Estimates, from a fitted model

# ML-estimated ionisation potential [eV]; ML-estimated Young modulus [GPa]; ML-estimated Knoop hardness [HV]; ML-estimated formation enthalpy per atom [eV/atom]
C0.6S0.4H5N2SnBr3: 6.28 14 93 -0.46
CH6N0.9O0.1SnI3: 5.25 14 104 -0.30
GeO: 5.73 74 359 -1.41
Zn4KO5F: 6.57 90 399 -1.78
CuINO: 6.44 29 226 -0.16
Ge2TeS (space group Pnma): 5.27 41 134 -0.24
HgRbC3N3O3: 7.41 19 175 -0.54
SrZnSCl: 5.95 57 188 -1.92
PtRbI5: 5.94 14 73 -0.61
BN0.94Au0.06: 5.78 200 2483 -1.21
Cu3CrS3: 5.31 90 298 -0.49